- a-ZrBiSe (atomic ratio Zr:Bi:Se = 24:4:72): ML-r2SCAN (remark: a learned potential made the glass) static k value 18.3
- HgCd3 (11-20) surface [P63/mmc, No. 194]: ML-r2SCAN+rVV10 work function 4.17 eV
- BaTiO3(11-20) (R3m)/Mg2GeO4(110) (Fd-3m) interface: ML-r2SCAN+rVV10 (remark: this method failed a lab check) interface separation energy 3.23 J/m2
- a-GeSiSb (atomic ratio Ge:Si:Sb = 19:3:78): ML-HSE06 (remark: a learned potential made the glass) estimated band gap excluding tail states 1.26 eV
- LiCrW2O8 [C2/c, No. 15]: ML-r2SCAN+U hole mass 8.4 m_0
- BiAt (20-3) surface [C2/m, No. 12]: ML-r2SCAN+rVV10 E_surf 0.19 J/m2
- Sm2In3Si5 [Ibam, No. 72]: ML-r2SCAN bulk resistivity at room temperature 35.0 μΩ cm
- monolayer α-In2Se3 (tetrahedral In down) on Rh(111): ML-r2SCAN+rVV10 unrelaxed separation energy per unit area 1.24 J/m2
- LiI(100) (Fm-3m)/Si(111) (Fd-3m) interface: ML-r2SCAN+rVV10 with HSE06 band edges valence band offset (LiI relative to Si) -2.27 eV
- In4SeS5 (100) surface [P-1, No. 2]: an ML model of the study of adsorption in HSE06 (starting from r2SCAN's structures) energy of adsorption of H2O from the Heyd–Scuseria–Ernzerhof (HSE06) functional -0.53 eV
- ZrGeTe3 [Fdd2], interstitial Zr, in the growth that favours it most: ML-r2SCAN+rVV10 with HSE06 band edges (remark: further charges may be stable) formation energy (E_F = E_g/2) 1.95 eV
- Ca3Sm2SiO8 [P-1, No. 2]: ML-r2SCAN static dielectric constant 17.2